# Learned estimates of DFT results (not first-principles results)

Calculations on orthorhombic Ba(H₂PO₄)₂ with ML-DFT-HSE06 yield an estimated electronic band gap of 7.61 eV. With ML-DFT-HSE06, we obtain for Ba₃PuHf₂O₉ (P-3m1, No. 164) an estimated electronic band gap of 3.43 eV.